A fitted model's guesses for materials that may not exist (not calculations)

crystal, space group, case, functional, remark, result
Zn3O(SO4)2, #11, Cu substituting for Zn, ML-DFT-HSE06, further charges may be stable, (+/0) defect level above the top of the valence band 0.3 eV
"AlAs/AlAs0.75P0.125Sb0.125 heterojunction, strained to GaAs (001)", -, -, ML-HSE06 + spin-orbit coupling, this method failed a lab check, conduction-band edge of AlAs0.75P0.125Sb0.125 above that of AlAs -0.1 eV